ML estimates

With ML-HSE06, we obtain for ScTaO4 in I41 a formation energy of -3.3 eV atom⁻¹.
With ML-r²SCAN+rVV10 with HSE06 band edges, we obtain for Nb(110) deposited on WO3(001) an n-SBH of 0.0 eV.
With ML-r²SCAN+rVV10, we obtain for SbO(AsO4) in C2/c (remark: without LO-TO splitting) a highest phonon wavenumber at q = 0 (without LO–TO splitting) of 962 cm-1.
Calculations on a Ga vacancy defect (Vac_Ga) in gallium aluminum arsenide (Ga3AlAs4) in R-3m (in the growth environment that most promotes this defect) with ML-r²SCAN+rVV10 with HSE06 band edges (remark: further charges may be stable) yield a defect formation energy with E_F halfway between the VBM and CBM of 1.6 eV.
Calculations on Fm-3m CoSi2(111) on Fm-3m NaBr(100), fit 2 with ML-r²SCAN+rVV10 (remark: this method failed a lab check) yield an interface separation energy of 0.3 J/m^2.
With ML-HSE06, we obtain for N on the P site (N_P) in In4AsP3 in P-43m (remark: further charges may be stable) an ε(-/0) − E_v of 1.5 eV.
With ML-r²SCANh, we obtain for Tb3BO6 in Cmc21 a static k value of 13.
With ML-r²SCAN+rVV10, we obtain for amorphous Sb16Ge14Sn8Se62 (remark: a learned potential made the glass) an energy of formation of -0.2 eV atom⁻¹.